ML estimates for real and hypothetical materials (not first-principles results)

hexagonal BaY₂Sc₃ (space group P6₃/mmc) by ML-r2SCAN -> percentage of solar radiation absorbed by an opaque slab 42.6 %
BaGd2Ag2In2 (space group R-3m) by ML-r2SCAN -> percentage of solar radiation absorbed by an opaque slab 48.5 %
Tc5F6 (space group C2/m) by ML-r2SCAN -> percentage of solar radiation absorbed by an opaque slab 60.0 %
SrSi6Sn2 (space group P-3m1) by ML-r2SCAN -> percentage of solar radiation absorbed by an opaque slab 54.5 %
Ca2Ag2Si (space group C2/c) by ML-r2SCAN -> percentage of solar radiation absorbed by an opaque slab 41.0 %
YPt2Ga2 (space group I4/mmm) by ML-r2SCAN -> percentage of solar radiation absorbed by an opaque slab 33.3 %
orthorhombic ZrTcB₂ (space group Amm2) by ML-r2SCAN -> percentage of solar radiation absorbed by an opaque slab 45.9 %
monoclinic Mg₉Zn₈Pd₂₇Au₄ (space group Pm) by ML-r2SCAN -> percentage of solar radiation absorbed by an opaque slab 34.4 %